Values estimated by a neural network

| Crystal | Symmetry | Theory | Remark | Result |
|---|---|---|---|---|
| Rb₂AlCr₂Te₆ | No. 12 | ML-HSE | - | estimated band gap 0.0 eV |
| ordered K₂Mg₀.₅Zn₀.₅Sn | No. 12 | ML-r²SCAN | - | bulk modulus 14 GPa |
| amorphous Si₀.₄₈Mg₀.₃Ca₀.₁₂P₀.₁O₁.₆₃ | - | ML-r²SCAN | a learned potential made the glass | static dielectric constant 6.6 |
| Zr₂Al₁₉Cu₄₉Sn₂ | No. 57 | ML-r²SCAN | - | plasma frequency 3.4 eV |